amorphous In–Ge–Sb (8 at.% In, 13 at.% Ge and 79 at.% Sb)
functional: ML-r2SCAN+D3
remark: a learned potential made the glass
formation energy per atom: -0.1 eV/atom

BaScCuSe3 (Cmcm)
functional: ML-r2SCAN and r2SCAN+rVV10
low-frequency dielectric constant: 18